Estimates, from a fitted model

# ML-estimated static dielectric constant ε_s; ML-estimated bulk modulus [GPa]; ML-estimated formation enthalpy [eV/atom]
Re6S2O15 14.9 135 -1.5
Mn₀.₆₁In₂.₃₉O₄ 11.5 169 -1.9
NaMgVO₄ 8.0 83 -2.6
LiMg₀.₉₄Zn₀.₀₆PO₄ 7.2 97 -2.9
Ba₃SrIrO₆ 15.2 101 -2.5
Y₂.₉₉Ho₀.₀₁FeMo₂O₁₂ 17.2 141 -2.8
CuZnPbO₄ 14.5 129 -1.1
BaHfC₃O₉ (P6̄c2) 7.4 61 -2.4
SnPbI₅Br 12.1 11.8 -0.55
InRhO3 14.7 208 -1.4
Ca₆Sm₂Ti₄O₁₇ 58 145 -3.5
HZn₂BBr₂O₃ 4.91 28.4 -1.7
Ba₅Nb₂V₂O₁₅ (P3̄m1) 20.7 76 -3.1
Sr₂MgPb₂O₇ 18.4 125 -2.1
Bi₂O₂(CN₂) (P3̄m1) 47.7 81 -0.55
Ca₄GdCo₃O₁₀ 14.9 142 -2.5